Surrogate-model predictions for materials that may not exist (not calculations):

1. SrIn2F8 (P4_332, cubic): ML-r2SCAN+U and HSE06 highest polar longitudinal frequency 555 cm-1
2. Mg7Hg3TeSe9 (P-31m, trigonal): ML-r2SCAN+rVV10 and r2SCAN strongest infrared line 196 cm-1
3. CsPdSb2O8 (P-3, trigonal): ML-r²SCAN hole mass (in the ab plane) 6.9 m_e
4. FeSb6 (R3, rhombohedral): ML-r²SCAN reflectance (450 nm) 63.5 %
5. Fe3SbP6Pb2O21 (P2_1/c, monoclinic): ML-r2SCAN+U volume 12.8 Å³ per atom
6. CsAg2Zn2F7 (I4/mmm, tetragonal): ML-r2SCAN shifted to the HSE06 gap efficiency of an ideal solar cell 0.5 μm thick by direct absorption 0.0 %
7. Ca3IrGa3Si2 (P-62m, hexagonal): ML-r²SCAN states at Fermi level with spin-orbit coupling 0.646 per eV per atom
8. B16O14CuISb2S3 (P-1): ML-r2SCAN+rVV10 gap slope with pressure -77 meV/GPa
9. PdCa2S4 (Fd-3m, cubic): ML-r²SCAN interband ε2 (3 eV) 2.28
10. EuCo5 (Pnma, orthorhombic): ML-r²SCAN elastic constant (C13) 74 GPa
11. Bi2TeSe5 (Cmcm, orthorhombic): ML-r2SCAN+SOC valence spin splitting coefficient α 0.0000 eV Å
12. TiAs2S6 (P1): ML-r²SCAN strongest infrared line's intensity 964 km/mol
13. HoSiAs4Pt2Au (F-43m): ML-r²SCAN Debye temperature of the mean phonon frequency 299 K
14. ZrPtZn11 (C2/m, monoclinic): ML-r²SCAN wavelength (dip in reflectance) 469 nm
15. C6H5O3N (P21): ML-r2SCAN+rVV10 shifted to the HSE06 gap onset of direct absorption at 10 per μm 4.08 eV
16. Na2Li4ScSbO6 (R-3m, rhombohedral): ML-r²SCAN electron density of states mass 2.30 m_e